Predictions of a model fitted to DFT for real and hypothetical materials (not calculations)

Compound	Symmetry	Case	Method	Remark	Result
film of Gd3Si5 on SiGe(110)	-	-	ML-r2SCAN with HSE06 band edges	this method failed a lab check; 4f levels left out	electron barrier 0.67 eV
Ga2Fe4O9	Pbam	(1 0 0) slab, from the bulk band edges	ML-r2SCAN+U	-	ionization energy 6.51 eV
YCd2TaN4	Pmn2_1	-	ML-r2SCAN	-	electronic permittivity 6.19
Cu3Ga on a-HfO2	-	-	ML-r2SCAN	a learned potential made the glass	unrelaxed work of separation 0.99 J/m²